Machine-learning estimates, not calculations

formula; symmetry; system; method; remark; result
monoclinic ZrO2; -; substitutional P on the Zr site and Mn at an interstitial site side by side; ML-predicted HSE06; shallow levels aren't counted; thermodynamic charge transition level (+1/0) from the valence band 3.74 eV
baddeleyite-type HfO2; -; La_Hf-Se_O pair; ML-estimated HSE06; shallow levels aren't counted; +5/+3 ionization level above the VBM 0.93 eV
4H-SiC; P63mc; As_Si substitution paired with hydrogen in place of one silicon atom; surrogate HSE06; shallow levels aren't counted; -1/-2 thermodynamic level (from VBM) 2.2 eV
α-Al2O3; -; Nb_Al substitutional defect next to an extra Cr atom between lattice sites; ML-predicted HSE06; shallow levels aren't counted; transition level for +5/+4 relative to the VBM 1.04 eV